| formula | method | result |
|---|---|---|
| CaMnO₃(010) (Pnma)/MgTe(101̄0) (P6₃mc) heterojunction | ML-r2SCAN+rVV10 with HSE06 band edges | valence band offset (CaMnO₃ relative to MgTe) -1.63 eV |
| Te₂O₅(001) (P2₁)/WSe₂(0001) (P6₃/mmc) heterojunction | ML-r2SCAN+rVV10 with HSE06 band edges | valence band offset (Te₂O₅ relative to WSe₂) -2.96 eV |